Surrogate-model predictions (not first-principles results):

Calculations on tetragonal AuCu$_{4}$La$_{2}$Ge$_{3}$ (P$\bar{4}$m2) with ML-r²SCAN yield a plasmonic quality factor −ε$_{1}$/ε$_{2}$ at 633 nm of 0.15.

With ML-r²SCAN, we obtain for tetragonal GaInHfSc (P4mm) an energy of formation including the spin-orbit interaction of -0.47 eV atom⁻¹.

Calculations on orthorhombic Fe$_{5}$CP$_{2}$ (Pmna) with ML-r2SCAN+rVV10 yield a magnitude of the spin polarization at the Fermi level of 0.8 %.

Calculations on Fd-3m NdMg2(100) on P42/mmc PtS(100), fit 3 with ML-r2SCAN+rVV10 yield a shortest nearest-neighbour distance across the interface of 2.45 Å.

Calculations on monoclinic Mo$_{2}$NiCoMg$_{8}$ (P2/m) with ML-r²SCAN yield an interconnect figure of merit ρλ of 26.5 ×10⁻¹⁶ Ω m².

Calculations on cubic ZnLi$_{2}$Ge (Fm$\bar{3}$m) with ML-r²SCAN yield a N(E$_{F}$) of 0.230 per eV per atom.

With ML-r2SCAN+rVV10 and PBEsol, we obtain for orthorhombic Mg$_{4}$Gd$_{3}$LaCs$_{4}$Se$_{12}$ (Cmm2) an ω$_{LO}$,max of 330 cm-1.

Calculations on orthorhombic Zn$_{2}$BaAs$_{2}$ (Pnma) (T/K = 300) with ML-r²SCAN yield a κ$_{L}$ at 100 nm grain size of 1.58 W/mK.

Calculations on tetragonal Cu$_{4}$Pt$_{2}$Mn (I4/mmm) with ML-r²SCAN yield a magnitude of the spin polarization at the Fermi level of 0.9 %.

Calculations on CsBi2Cu2O4S2 (P-6) with ML-r²SCAN yield a spin-orbit-corrected cohesive energy E$_{coh}$ of 3.56 eV atom⁻¹.

Calculations on triclinic PdIn$_{2}$Zn$_{3}$Ba$_{6}$ (P$\bar{1}$) with ML-r²SCAN yield a N(E$_{F}$) of 0.671 per eV per atom.

Calculations on SmMgAl (P-62m) with ML-r²SCAN yield a N(E$_{F}$) of 0.152 per eV per atom.

Calculations on YMgSc2Ir4 (Fm-3m) with ML-r²SCAN yield a real part of the dielectric function at 633 nm of -10.6.

With ML-r2SCAN+rVV10 and r2SCAN, we obtain for tetragonal Al$_{2}$CaSe$_{4}$ (P4/nbm) a hole polaron effective mass of 1.23 m_e.

With ML-r2SCAN+rVV10 shifted to the HSE06 gap, we obtain for monoclinic SrRbPS$_{4}$ (P2$_{1}$/m) an α at 589 nm (direct transitions only) of 0.0 per μm.

With ML-r2SCAN+rVV10 and r2SCAN, we obtain for monoclinic Cd$_{3}$Te$_{2}$Se (Cc) a wavenumber ν̃ of the most intense IR line of 155 cm-1.